Machine-learning estimates for materials that may not exist:

crystal	theory	remark	threshold voltage shift [V]
a-SiO2/a-HfO2 interface with SnO_x interlayer (Sn dose 10.9×10¹⁴ cm⁻²)	ML-r2SCAN	a learned potential made the glass; this method failed a lab check; the HfO2 is largely crystalline	-0.016
amorphous SiO2/HfO2 with an oxide layer of 50% Ga and 50% La	ML-r2SCAN	a learned potential made the glass; this method failed a lab check; the HfO2 is largely crystalline	-0.357
amorphous SiO2/HfO2 with a mixed-oxide dipole layer (75% Ag, 25% In)	ML-r2SCAN	a learned potential made the glass; this method failed a lab check; the HfO2 is largely crystalline	-0.812
amorphous SiO2/HfO2 with a mixed-oxide dipole layer (50% Lu, 50% Zr)	ML-r2SCAN	a learned potential made the glass; this method failed a lab check; the HfO2 is largely crystalline	-0.143